Estimated by a model fitted to DFT

Hf0.5Zr0.5O2 in hafnia's polar orthorhombic form, with Hf and Zr in alternate (001) planes, 1NN complex of one Sb atom in place of a host Hf atom with the Cd_Hf substitutional defect | estimated HSE06 (remark: shallow levels aren't counted) | transition level for 0/-1 relative to the VBM 0.98 eV
wurtzite ZnO, Sb occupying one Zn site immediately neighbouring the B-on-Zn substitution | ML-predicted HSE06 (remark: shallow levels aren't counted) | transition level for +4/+3 relative to the VBM 1.14 eV